Surrogate-model predictions

ML-r²SCAN+rVV10 predicts that monoclinic InNbO$_4$ (110)/cubic PbSe (110) has a work of separation per unit area of 0.71 J/m^2.
ML-r²SCAN+rVV10 gives hexagonal Ru (10$\bar{1}$0)/tetragonal MgF$_2$ (100) (remark: this method failed a lab check: work of separation) a work of separation per unit area of 0.52 J/m^2.
ML-r²SCAN+rVV10 predicts that tetragonal Rb$_2$HgO$_2$ (001)/cubic ScF$_3$ (100) has a work of separation per unit area of 0.27 J/m^2.
ML-r²SCAN+rVV10 gives orthorhombic PdGe (011)/hexagonal WC (10$\bar{1}$0) a work of separation per unit area of 2.15 J/m^2.
ML-r²SCAN+rVV10 predicts that Fm-3m ScAs(100) on P4/nmm PrOI(001) (remark: this method failed a lab check: work of separation) has a work of separation per unit area of 0.2 J/m^2.
ML-r²SCAN+rVV10 gives P4/nmm Ta2Se(001) on Pm-3m SrHg(100) a work of separation per unit area of 1.19 J/m^2.
ML-r²SCAN+rVV10 gives Fd-3m YIr2(110) on P63/mmc Re(10-10) a work of separation per unit area of 4.65 J/m^2.
ML-r²SCAN+rVV10 gives hexagonal Ti (0001)/hexagonal Ti$_2$InN (0001) a work of separation per unit area of 4.47 J/m^2.
ML-r²SCAN+rVV10 gives rhombohedral TlBiTe$_2$ (0001)/cubic AlAs (111)A a work of separation per unit area of 0.38 J/m^2.
ML-r²SCAN+rVV10 gives C2/m NbSb2(20-1) on Cmcm InBr(010) (remark: this method failed a lab check: work of separation) a work of separation per unit area of 0.54 J/m^2.
ML-r²SCAN+rVV10 predicts that P4/mmm Ba2Nb5O9(001) on P63/mmc WS2(0001) (remark: this method failed a lab check: work of separation) has a work of separation per unit area of 1.04 J/m^2.
ML-r²SCAN+rVV10 predicts that Pm-3m YAg(111) on Pm-3m TiRe(111) has a work of separation per unit area of 3.52 J/m^2.